Estimates for ideal, clean interfaces

formula & theory & remark & ideal work of separation [J m⁻²] \\
\hline
yttrium dihydride (111) [Fm-3m] grown on ThGe (100) [Fm-3m] & ML-estimated r2SCAN+rVV10 & - & 1.55 \\
P63/mmc Ta2AlC(0001) on Im-3m Cr(111) & ML-estimated r2SCAN+rVV10 & - & 4.01 \\
LaMg3 (110) [Fm-3m] grown on titanium diantimonide (101) [I4/mcm] & ML-estimated r2SCAN+rVV10 & - & 1.84 \\
Co2FeSi (100) [Fm-3m] grown on lanthanum (100) [Fm-3m] & ML-estimated r2SCAN+rVV10 & - & 3.72 \\
P-4m2 Ga2AsP(100) [zincblende (110)] on P-43m Cu3NbS4(110) & ML-estimated r2SCAN+rVV10 & - & 0.97 \\
zirconium disilicide (010) [Cmcm] grown on MnGa (001) [P4/mmm] & ML-estimated r2SCAN+rVV10 & - & 3.66 \\
P-31m PbSb2O6(10-11) on R-3m Ba2NF(01-12) & ML-estimated r2SCAN+rVV10 & - & 1.06 \\
HfMo2 (111) [Fd-3m] grown on magnesium hydride (101) [P4_2/mnm] & ML-estimated r2SCAN+rVV10 & this method failed a lab check: work of separation & 2.55 \\
Im-3 IrAs3(100) on F-43m ZnTe(100) & ML-estimated r2SCAN+rVV10 & - & 0.8 \\
P6/mmm ThNi2(10-10) on I4/mmm La2O2Te(102) & ML-estimated r2SCAN+rVV10 & this method failed a lab check: work of separation & 1.23 \\
SrPd5 (0001) [P6/mmm] grown on La10Si8O3 (10-10) [P6/mmm] & ML-estimated r2SCAN+rVV10 & - & 3.72 \\
potassium zinc fluoride (100) [Pm-3m] grown on rubidium selenide (111) [Fm-3m] & ML-estimated r2SCAN+rVV10 & - & 0.39 \\